These calculated values have been blurred a little, so none is exact

wurtzite AlN (P6₃mc), S_N–Ge_Al center / approximate HSE06 / (−/2−) level relative to the valence band maximum 5.46 eV
HfZrO₄ (Pc), Oᵢ–Oᵢ center, ordered alloy structure / approximate HSE06 (remark: O_i–O_i(-4) may not be converged) / (0/4−) level relative to the valence band maximum 2.85 eV